At the ML-HSE06 level, Rb₂TcBrCl₅ (space group I4mm, tetragonal) shows a predicted bandgap of 3.05 eV.
At the ML-r2SCAN level, the a-Al₂O₃/BiTc interface (remark: a learned potential made the glass) shows an unrelaxed work of separation of 0.14 J/m².
At the ML-r2SCAN+rVV10 level, a neutral Te vacancy in Ca5Te3 (space group I4/mmm) (Te-rich) shows an E_f of 4.36 eV.
According to ML-r2SCAN, a-As₃₂Sb₄₄S₂₄ (at.%) (remark: a learned potential made the glass) has a dielectric constant κ (static) of 29.1.
According to ML-r2SCAN+rVV10, the RhSc₃(112) surface (space group P4₂/mnm, tetragonal) has a surface energy of 1.57 J/m².
At the ML-r2SCAN with HSE06 band edges level, the Nb₃Au–H-terminated diamond (110) interface (remark: this method failed a lab check) shows an electron barrier height of 4.91 eV.
At the ML-r2SCAN+rVV10 level, a-SnO₂–ZnO–Al₂O₃–HfO₂ (69.5 mol% SnO₂, 17.9 mol% ZnO, 5.3 mol% Al₂O₃, 7.4 mol% HfO₂) (remark: a learned potential made the glass) shows an energy of formation ΔEf of -2.00 eV atom⁻¹.
At the ML-PBEsol level, Ta₃RuSn₂N (space group Immm, orthorhombic) shows a bulk modulus of 185 GPa.
According to ML-HSE06, SrTaSb₃O₁₁ (space group R32, rhombohedral) has a predicted bandgap of 4.40 eV.
According to ML-r2SCAN+D3, Y₃BiTe₂Se₄ (space group R3̄m, rhombohedral) has a shear elastic modulus of 15.6 GPa.
At the ML-r2SCAN level, DyCoIn5 (space group P4/mmm) shows a shear elastic modulus of 41.4 GPa.
At the ML-r2SCAN+rVV10 level, bilayer AgBiTe2Se6 (remark: this method failed a lab check) shows a W_sep of 0.331 J/m².
At the ML-r2SCAN level, WMo₂N₃ (space group P4/mmm, tetragonal) shows an E_form of -0.41 eV atom⁻¹.
At the ML-r2SCAN+rVV10 with HSE06 band edges level, Fm-3m VN(100) on Pm-3m BaZrO3(100) (remark: this method failed a lab check) shows an electron barrier height of 0.98 eV.
At the ML-r2SCAN+rVV10 level, a-Al₂O₃–Li₂O–Ta₂O₅ (56 mol% Al₂O₃, 38 mol% Li₂O, 6 mol% Ta₂O₅) (remark: a learned potential made the glass) shows a Young's modulus (Y) of 114 GPa.
At the ML-r2SCAN level, a-SiO₂–SrO–TiO₂ (88 mol% SiO₂, 7 mol% SrO, 5 mol% TiO₂) (remark: a learned potential made the glass) shows a per-atom formation energy of -2.96 eV atom⁻¹.